ML-HSE06 + SOC predicts that the AlAs/Zn₀.₈₁₂₅Mg₀.₁₈₇₅S₀.₇₅Te₀.₂₅ interface on GaAs(001) (remark: this method failed a lab check) has a barrier height for holes going from AlAs to Zn₀.₈₁₂₅Mg₀.₁₈₇₅S₀.₇₅Te₀.₂₅ of 0.39 eV.

ML-HSE06 + SOC gives the HgMgSe (Hg content 6.25%)/In₀.₈₇₅Al₀.₁₂₅As₀.₅P₀.₅ interface on InP(110) (remark: this method failed a lab check) a barrier height for holes going from Hg₀.₀₆₂₅Mg₀.₉₃₇₅Se to In₀.₈₇₅Al₀.₁₂₅As₀.₅P₀.₅ of -1.42 eV.

ML-HSE06 + SOC gives the InGaP (In content 18.75%)/GaAsP (P content 37.5%) interface on Al₀.₁₈₇₅Ga₀.₈₁₂₅P(001) (remark: this method failed a lab check) a barrier height for holes going from In₀.₁₈₇₅Ga₀.₈₁₂₅P to GaAs₀.₆₂₅P₀.₃₇₅ of -0.39 eV.

ML-HSE06 + SOC predicts that InAs0.125P0.875/In0.625Ga0.375As on InP(110) (remark: this method failed a lab check) has a barrier height for holes going from InAs₀.₁₂₅P₀.₈₇₅ to In₀.₆₂₅Ga₀.₃₇₅As of -0.40 eV.